Estimates, from a fitted model

For each compound: ML-estimated electrical resistivity [μΩ cm]; ML-estimated Young's modulus [GPa]
TaMnSe5, 228 48.7
In8Rh2Se, 161 87
MgNiGa, 19.6 110
V1.1Se0.5Te1.5, 307 45.0
Re0.1Ag0.9 [Fm-3m, cubic], 23.0 94
CaRh2As2, 59 126
LiAl2Ni, 8.1 158
La3Mn2Ga2N2.89As0.03, 237 129